Estimated by a model fitted to DFT

monoclinic HfO2 in P21/c, interstitial Co next to interstitial F
functional: ML-DFT-HSE06
remark: shallow levels aren't counted
(1+/0) CTL above the VBM: 3.04 eV